Machine-learning estimates, not calculations

{"formula": "rhombohedral LAO", "sg": "R-3c", "case": "interstitial Hf (Hf_i) diffusion, q=+2", "xc": "ML-predicted HSE06", "migration barrier [eV]": 1.82}
{"formula": "anatase (titanium dioxide)", "case": "Be–Ca defect pair (Be_i–Ca_Ti)", "xc": "ML-HSE06", "remark": "shallow levels aren't counted", "transition level (2+/0) below E_c [eV]": 2.6}
{"formula": "α-quartz germania", "sg": "P3_121", "case": "interstitial Sb (Sb_i) diffusion, q=+1", "xc": "ML-r2SCAN", "migration barrier [eV]": 0.85}
{"formula": "α-quartz SiO2", "sg": "P3221", "case": "As on Si's site next to Be on Si's site", "xc": "surrogate HSE06", "association energy (neutral pair from neutral constituents, positive = bound) [eV]": 3.96}
{"formula": "alpha-gallium nitride", "case": "Cr–Sc defect pair (Cr_i–Sc_Ga)", "xc": "surrogate HSE06", "association energy (Sc_Ga^× + Cr_i^× -> (Sc_Ga-Cr_i)^×, positive = bound) [eV]": 0.41}
{"formula": "4H-silicon carbide", "case": "F–O defect pair (F_i–O_Si)", "xc": "ML-estimated HSE06", "association energy (O_Si^•• + F_i′ -> (O_Si-F_i)^•, positive = bound) [eV]": 3.65}
{"formula": "sphalerite zinc selenide", "case": "Re–P defect pair (Re_Zn–P_Zn)", "xc": "surrogate HSE06", "association energy (P_Zn^• + Re_Zn^• -> (P_Zn-Re_Zn)^••, positive = bound) [eV]": -0.06}
{"formula": "zircon-type ZrSiO4", "case": "La–Be defect pair (La_Zr–Be_Si)", "xc": "ML-predicted HSE06", "remark": "shallow levels aren't counted", "donor level (+/0) below E_c [eV]": 5.98}
{"formula": "bixbyite yttria", "case": "Ni–Y defect pair (Ni_i–Y_O)", "xc": "ML-HSE06", "remark": "shallow levels aren't counted", "transition level (7+/6+) above E_v [eV]": 1.04}
{"formula": "hafnia (HfO2)", "sg": "Pca2_1", "case": "H–C defect pair (H_i–C_Hf)", "xc": "surrogate HSE06", "association energy (Fermi level in the middle of the gap, positive = bound) [eV]": 1.41}
{"formula": "tetragonal zirconium dioxide", "sg": "P4_2/nmc", "case": "V_O-mediated I_O diffusion, q=+1", "xc": "surrogate r2SCAN", "migration barrier [eV]": 2.9}
{"formula": "c-silicon", "case": "Pd–P defect pair (Pd_Si–P_Si)", "xc": "surrogate HSE06", "remark": "shallow levels aren't counted", "acceptor level (0/−) above E_v [eV]": 1.01}
{"formula": "Y3Al5O12", "sg": "Ia-3d", "case": "As migration by the interstitial mechanism, garnet, charge +3", "xc": "ML-predicted HSE06", "migration barrier [eV]": 1.26}
{"formula": "wurtzite BeO", "sg": "P63mc", "case": "C on O's site next to interstitial C", "xc": "ML-predicted HSE06", "association energy (C_O′′ + C_i′′ -> (C_O-C_i)′′′′, positive = bound) [eV]": -1}
{"formula": "beta-silicon nitride", "case": "Sc–Fe defect pair (Sc_Si–Fe_Si)", "xc": "ML-predicted HSE06", "remark": "shallow levels aren't counted", "double acceptor level (−/2−) below E_c [eV]": 3.83}
{"formula": "rutile tin dioxide", "case": "Zr–N defect pair (Zr_Sn–N_O)", "xc": "ML-predicted HSE06", "association energy (N_O′ + Zr_Sn^× -> (N_O-Zr_Sn)′, positive = bound) [eV]": -0.12}
{"formula": "2H-molybdenum disulphide", "sg": "P6_3/mmc", "case": "N–Zn defect pair (N_i–Zn_Mo)", "xc": "estimated HSE06", "association energy (Zn_Mo′ + N_i^× -> (Zn_Mo-N_i)′, positive = bound) [eV]": 1.51}
{"formula": "cubic diamond (carbon)", "case": "Be–Zn defect pair (Be_i–Zn_C)", "xc": "ML-predicted HSE06", "association energy (Zn_C′′ + Be_i^• -> (Zn_C-Be_i)′, positive = bound) [eV]": 3.35}
{"formula": "wurtzite ZnO", "sg": "P63mc", "case": "Ag on Zn's site next to Ni on Zn's site", "xc": "ML-predicted HSE06", "association energy (Ag_Zn^× + Ni_Zn^× -> (Ag_Zn-Ni_Zn)^×, positive = bound) [eV]": 0.22}
{"formula": "CuAu-I ordered InGaAs2", "sg": "P-4m2", "case": "Nb on Ga's site next to interstitial N, an ordered alloy", "xc": "estimated HSE06", "remark": "shallow levels aren't counted", "acceptor level (0/−) above E_v [eV]": 0.62}
{"formula": "h-boron nitride", "case": "Co–C defect pair (Co_i–C_N)", "xc": "ML-HSE06", "association energy (C_N^× + Co_i^•• -> (C_N-Co_i)^••, positive = bound) [eV]": 1.29}
{"formula": "hexagonal lanthana", "sg": "P-3m1", "case": "Sn–Ge defect pair (Sn_La–Ge_La)", "xc": "ML-HSE06", "remark": "shallow levels aren't counted", "transition level (2−/4−) above E_v [eV]": 4.54}
{"formula": "Al2O3", "sg": "R-3c", "case": "Te migration by the interstitial mechanism, corundum, charge 0", "xc": "ML-r2SCAN", "migration barrier [eV]": 1.72}
{"formula": "ZnTe", "sg": "F-43m", "case": "Na on Zn's site next to P on Te's site", "xc": "ML-estimated HSE06", "remark": "shallow levels aren't counted", "double acceptor level (−/2−) above E_v [eV]": 0.23}